Predictions of a model fitted to DFT for materials that may not exist (not first-principles results)

| formula | space group | case | functional | remark | ionization energy [eV] |
|---|---|---|---|---|---|
| CrGaO₃ | C2/c | (10-1) surface | ML-DFT-r2SCAN | - | 5.9 |
| K₂Co₂Ge₅S₇ | Fmmm | (012) surface | ML-DFT-r2SCAN | - | 4.4 |
| DyAlO₃ | Pnma | (112) surface | ML-DFT-r2SCAN | 4f levels left out | 6.7 |
| Si₈BiC₂F₂₇ | R-3c | (01-12) surface | ML-r2SCAN+U | - | 8.8 |
| MnGaAlTe₄ | P-1 | (001) surface | ML-r2SCAN+rVV10 | - | 5.3 |
| ZnAl₂(SeO₃)₄ | Pc | (10-1) surface | ML-DFT-r2SCAN | - | 6.9 |
| BiIrO₃ | P6₃22 | (0001) surface | ML-DFT-r2SCAN | - | 3.3 |
| Al₃GaO₆ | R-3 | (0001) surface | ML-DFT-r2SCAN | - | 6.7 |
| Zn₂InSbN₄ | Pc | (010) surface | ML-r2SCAN+rVV10 | - | 5.5 |
| Bi₃Mn₄O₁₂(NO₃) | P312 | (0001) surface | ML-DFT-r2SCAN | - | 6.2 |
| CaBi2O4 | Cmcm | (130) surface | ML-DFT-r2SCAN | - | 4.2 |
| LaS₃ | P-42₁m | (100) surface | ML-DFT-r2SCAN | - | 5.5 |